Learned estimates of DFT results for materials that may not exist (not simulated directly):

| Crystal | Symmetry | System | Method | Remark | Result |
|---|---|---|---|---|---|
| PtSb on 6H-SiC(000-1) | - | - | ML-r2SCAN meta-GGA | - | specific interfacial energy 0.9 J/m^2 |
| As2TeO8 | C2/m | (11-2) surface | ML-r2SCAN+rVV10 | - | ionisation energy 8.4 eV |
| double perovskite Gd2MgTiO6 | - | migration of the oxygen vacancy, ion charge: -2, path: the easiest | ML-HSE06 on a learned potential's paths | - | migration barrier 0.6 eV |
| CsCdScSe3 | No. 11 | neutral selenium vacancy, Se-rich chemical potentials | ML-r2SCAN+rVV10 | - | E_f 2.4 eV |
| Ra2MgO2I2 | No. 139 | - | ML-r2SCAN+rVV10 | - | hole mass 1.4 m_0 |
| PrInC6 | P6/mmm | (0001) surface | ML-r2SCAN+rVV10 | - | surface energy 0.2 J/m^2 |
| palladium(110)–monolayer α-In2Se3 (octahedral indium down) interface | - | - | ML-r2SCAN+rVV10 with HSE06 band edges | this method failed a lab check | Ec − EF at the interface -0.2 eV |
| Hf dissolved in Cu at 650 K | - | - | ML-r2SCAN meta-GGA | - | Gibbs free energy of grain boundary segregation -0.8 eV |